Estimates, from a fitted model

Each compound, then its ML-estimated volume per atom [Å³]
SmSiNi is 18.8
Sc4Y3Si4 is 22
Zr3Sb4 is 23
As2S0.09Se2.91 is 26
Mn0.05Co0.95F2 is 11.7
Si0.75Ag0.25 is 18.8
RbSm2CuTe4 is 33
Ca3Ag3As2P5 is 20